Learned estimates of DFT results for possibly hypothetical materials (not first-principles results):

formula, functional, remark, density ρ [g/cm^3]
amorphous Ge53In10Te37, ML-r2SCAN+rVV10, a learned potential made the glass, 5.6
amorphous 57SiO2·27ZrO2·16CaO, ML-r2SCAN+rVV10, a learned potential made the glass, 3.2
amorphous 88.3SiO2·8.4P2O5·3.4B2O3, ML-r2SCAN+rVV10, a learned potential made the glass, 2.2
amorphous 50Al2O3·35.2La2O3·14.8ZrO2, ML-r2SCAN+rVV10, a learned potential made the glass, 4.8
amorphous 69.4HfO2·8.1Al2O3·7.5Y2O3·15ZrO2, ML-r2SCAN+rVV10, a learned potential made the glass, 7.7
amorphous Ge16Sb29Se55, ML-r2SCAN+rVV10, a learned potential made the glass, 5.0
amorphous 70Y2O3·30Ta2O5, ML-r2SCAN+rVV10, a learned potential made the glass, 6.3
amorphous Ga51Si12Te37, ML-r2SCAN+rVV10, a learned potential made the glass, 5.2
amorphous Ge10Sb18Te23Se49, ML-r2SCAN+rVV10, a learned potential made the glass, 5.0
amorphous Bi53Al30Se17, ML-r2SCAN+rVV10, a learned potential made the glass, 6.2
amorphous 55.1HfO2·12.4Al2O3·20.2SiO2·12.4ZrO2, ML-r2SCAN+rVV10, a learned potential made the glass, 6.6
amorphous Ta69Zn22Al9 oxide, ML-r2SCAN+rVV10, a learned potential made the glass, 7.1
amorphous 74ZrO2·26TiO2, ML-r2SCAN+rVV10, a learned potential made the glass, 5.2
amorphous 42.3Nb2O5·37.8Ta2O5·19.8ZrO2, ML-r2SCAN+rVV10, a learned potential made the glass, 5.7
amorphous Si25As28Sb47, ML-r2SCAN+rVV10, a learned potential made the glass, 5.1
amorphous Nb48Fe19Te19C14 oxide, ML-r2SCAN+rVV10, a learned potential made the glass, 4.5